Estimated by a model fitted to DFT

## fcc Al, vacancy-mediated Cd_Al (V_Al partner)
surrogate r2SCAN results
migration barrier: 0.79 eV